Estimated by a model fitted to DFT

Imma Zn2SnO4(010) [spinel (110)] on P42/mnm FeGa3(101)
functional: surrogate r2SCAN+rVV10
work of interfacial separation: 2.9 J/m^2

tetragonal AlGaAs2(112) [zincblende (110)]/cubic La2O3(110)
functional: surrogate r2SCAN+rVV10
work of interfacial separation: 1.6 J/m^2

hexagonal Ti2GaC(0001)/tetragonal Ta2Si(101)
functional: surrogate r2SCAN+rVV10
work of interfacial separation: 4.1 J/m^2

hexagonal Ti2GaC(0001)/rhombohedral Y6WO12(10-11)
functional: surrogate r2SCAN+rVV10
remark: this method failed a lab check: work of separation
work of interfacial separation: 2.4 J/m^2

cubic La(111)/cubic ThRh3(111)
functional: surrogate r2SCAN+rVV10
work of interfacial separation: 3.2 J/m^2

cubic Co2MnSi(110)/cubic MgAl2O4(100)
functional: surrogate r2SCAN+rVV10
remark: this method failed a lab check: work of separation
work of interfacial separation: 1.5 J/m^2

tetragonal Co2B(101)/cubic PaAs(100)
functional: surrogate r2SCAN+rVV10
work of interfacial separation: 3.7 J/m^2

orthorhombic SrSn(001)/cubic LaPd3(110)
functional: surrogate r2SCAN+rVV10
work of interfacial separation: 2.2 J/m^2